an ML model of the study of adsorption in HSE06+D4 (starting from r²SCAN+rVV10's structures) predicts that the (001) surface of K2NiP2 in Cmcm has an O* adsorption energy ΔE_ads (hybrid DFT, HSE06+D4) of 0.2 eV.

ML-DFT-r2SCAN predicts that DyAl35In22Fe14Pd in C2/m (remark: 4f levels left out) has a predicted band gap of 0.0 eV.

ML-DFT-HSE06 gives KCu4AsS4 in P21 an ε∞ of 6.4.

ML-r²SCAN+rVV10 predicts that Na6GaTe4PBr8 in C2/m (remark: without LO-TO splitting) has a highest optical phonon frequency at Γ of 334 cm-1.

ML-DFT-r2SCAN gives Sr3Ga3Sb2P in F-43m a room-temperature resistivity of 83 μΩ·cm.

ML-r²SCAN+U gives Li3CrN4 in P212121 an effective mass of a hole (m*h) of 4 m_0.

ML-RPBE gives the (001) facet of CoOsAl2 in P4/mmm an energy of chlorine adsorption with the revised Perdew–Burke–Ernzerhof (RPBE) functional of -1.5 eV.

ML-DFT-r2SCAN predicts that the (01-18) surface of HfTiRu4Ge2 in R-3m has a vacuum work function of 4.3 eV.

an ML model of the study of a defect (r²SCAN, against HSE06's band edges) predicts that H at an interstitial site (H_i) in Ag2Ga2Se3S in C2 (remark: further charges may be stable) has a ΔHf of the defect at EF = E_VBM + Eg/2 in its most favorable growth limit of 1.4 eV.

ML-r²SCAN+rVV10 with HSE06 band edges predicts that the ScF3(110) [Pm-3m]/CdP2(100) [Pna21] interface has a valence band discontinuity ΔEv (positive if higher in ScF3) of -5.8 eV.

an ML model of a learned potential gives amorphous Si62Ga8S30 a ρ of 3.0 g/cm³.

ML-DFT-r2SCAN predicts that HfNb2TlIn2 in P6/mmm has a plasma frequency ωp of 3.2 eV.

ML-r²SCAN with HSE06 band edges gives BaSi on AlSb(001) (remark: this method failed a lab check) a φBn of 0.7 eV.

ML-DFT-HSE06 gives MgIn2Se2S2 in R-3m an ε∞ of 5.6.

ML-DFT-r2SCAN predicts that an AgRh electrode on amorphous SiO2 (remark: a learned potential made the glass) has an unrelaxed W_sep of 0.2 J m⁻².

ML-DFT-HSE06 predicts that a C substitutional on Bi (CBi) in SrMg2Bi2 in P-3m1 (remark: further charges may be stable) has a (−/0) charge transition level above the VBM of 0.0 eV.

ML-DFT-HSE06 gives the (211) facet of Zn2PtO4 in P4122 (from the bulk band edges) a VBM depth below vacuum of 6.9 eV.

ML-DFT-r2SCAN predicts that P and N on each other's sites in C2H9N4O4PS in P-1 (charge: 0) has a total energy change on exchanging the positions of two nearby atoms of 4.7 eV.

ML-r²SCAN+U predicts that Ba3Gd3V3Fe2TeO21 in P63mc has an electron effective mass of 19 m_0.

ML-DFT-r2SCAN gives V6FeSeO8F11 in P-3m1 an electron effective mass of 6 m_0.

ML-r²SCAN with hybrid band edges gives an amorphous Mg0.6Ta0.4O1.6/1L WS2 stack (remark: a learned potential made the glass; this method failed a lab check) a conduction-band offset ΔEc (Mg0.6Ta0.4O1.6 relative to WS2) of 2.1 eV.

an ML model of a learned potential predicts that Al0.53Si0.3Sr0.17O1.56 glass has a ρ of 3.0 g/cm³.

ML-DFT-r2SCAN predicts that a GaTi electrode on amorphous Al2O3 (remark: a learned potential made the glass; this method failed a lab check) has an effective gate work function φm,eff of 4.0 eV.

ML-r²SCAN+rVV10 with HSE06 band edges gives the Ni(001)/YTaO4(−111) (M′-fergusonite type) interface a φBn of 1.9 eV.